{"compound": "rhombohedral Sr7Si2Ta4O21", "space_group": "R-3m, #166", "method": "ML-DFT-r2SCAN", "εs": 34.3}
{"compound": "monoclinic Au2ZnSiTe2Se2", "space_group": "C2, #5", "method": "ML-DFT-r2SCAN", "εs": 12.0}
{"compound": "monoclinic Li2MgNpSe4", "space_group": "P2/m, #10", "method": "ML-r²SCAN and r²SCAN+rVV10", "εs": 18.9}
{"compound": "monoclinic Y2Ti4O11", "space_group": "C2/c, #15", "method": "ML-r²SCAN and HSE06", "εs": 27.4}